amorphous Ni63Zr34Ba3 oxide / ML-r2SCAN (remark: a learned potential made the glass) / static dielectric constant: 17.0